Estimates for ideal, clean interfaces

Compound, Functional, Remark, Work of separation [J/m²]
I4/mmm TiAl3(001) on Fm-3m Co2MnAl(100), ML-estimated r²SCAN+rVV10, -, 5.07
P4/mmm TaRu(101) on R-3c LaCuO3(10-14), ML-estimated r²SCAN+rVV10, -, 5.34
β-DyH2 (111)/rhombohedral As (0001) stack, ML-estimated r²SCAN+rVV10, -, 1.33
P42/mnm Ti2N(110) on Pm-3m NbIr3(110), ML-estimated r²SCAN+rVV10, -, 5.66
Pm-3m MgPd(110) on P42/mnm SnO2(110), ML-estimated r²SCAN+rVV10, this method failed a lab check: work of separation, 1.95
cubic LuRh2 (110)/orthorhombic Rh2O3 (001) stack, ML-estimated r²SCAN+rVV10, this method failed a lab check: work of separation, 4.62
hexagonal MoP (10-10)/tetragonal MnO2 (100) stack, ML-estimated r²SCAN+rVV10, this method failed a lab check: work of separation, 1.38
Pm-3n V3Sb(100) on I41/amd Mo2N(001), ML-estimated r²SCAN+rVV10, -, 3.75
L12 Ni3Si (110)/cuprite Cu2O (110) stack, ML-estimated r²SCAN+rVV10, this method failed a lab check: work of separation, 3.07
cubic CuCl (100)/cubic MgS (100) stack, ML-estimated r²SCAN+rVV10, -, 0.67
cubic RbI (110)/cubic Y2Ti2O7 (110) stack, ML-estimated r²SCAN+rVV10, -, 0.51
P63/mmc LiO(11-20) on F-43m CuI(110), ML-estimated r²SCAN+rVV10, -, 0.53